These calculated values have been blurred a little, so none is exact.

Method: approximate HSE06; property: E(impurity at interface) − E(impurity in bulk Si); structure: substitutional Al on the Si site at the GaP/Si(001) interface (areal density 1.69 × 10¹⁴ cm⁻²); value: -1.13 eV.
The approximate HSE06 value of the (0/+1) level relative to the valence band maximum for a pair made of a Ti atom occupying a Si lattice site and a Si antisite on the N site in β-Si3N4 is 2.74 eV.
Turning to Te replacing As at the interface between AlAs and the GaAs(001) substrate (areal density 0.78 × 10¹⁴ cm⁻²), the approximate r2SCAN energy of segregation to the interface from within AlAs amounts to 0.03 eV.
Approximate r2SCAN predicts the metastable (-1/0) level relative to the valence band maximum for a pair made of the O self-interstitial and a Sn atom occupying an In lattice site in ZnGaInO4 (P2/m, ordered alloy) (remark: Sn_In–O_i(-1) is lower with its parts further apart) to be 1.4 eV.
The approximate r2SCAN+rVV10 work per unit area to rigidly separate the interface for 1L-WSSe (Se side down) contacted by Ru(11-20) is 0.52 J/m2.
Within approximate r2SCAN+rVV10 with HSE06 band edges, the E_c(SnSe2) - E_c(GeH) for SnSe2 on GeH (remark: unreliable, as it has next to no gap) comes to about -1.2 eV.
The migration barrier for 3D percolation obtained with approximate HSE06 for vanadium migration by the interstitial mechanism in ZnTe (F-43m, zinc-blende, charge 0, unpaired electrons: 3) (remark: The search reached its limit of time before it had tried every likely hop, so a lower path is likelier than usual; In r2SCAN, at the highest saddle, a mostly filled level lies 0.31 eV above the host's conduction edge, so with that method's gap the defect may not hold this charge there; If the spin changes on the way, to 5 unpaired electrons, the barrier in r2SCAN could be as low as 0.73 eV; If the spin changes on the way, to 5 unpaired electrons, the barrier in HSE06 could be as low as 0.82 eV) is about 1.18 eV.
Result for the Ag3Sb–AlGaN2(10-10) interface (remark: this method failed its lab check), approximate r2SCAN with HSE06 band edges level, Schottky barrier to the conduction band: 1.66 eV.
At the approximate HSE06 level, the E_m in the (0 0 1) plane for Mo migration by the interstitial mechanism in ZnO (P63mc, wurtzite, charge +3, unpaired electrons: 3) (remark: In r2SCAN a form with the displaced host atom further from the guest, or the host further rearranged, lies up to 0.2 eV below the lowest compact form) is about 1.00 eV.
Q: What is the approximate HSE06 (0/+1) level relative to the valence band maximum for a Nb atom occupying a Hf lattice site in baddeleyite-type HfO2? A: 3.5 eV.
Our approximate r2SCAN+rVV10 with HSE06 band edges estimate of the E_v(PbSe) - E_v(Sr3Ti2O7) for Sr3Ti2O7(001) with a PbSe(100) overlayer is 1.57 eV.
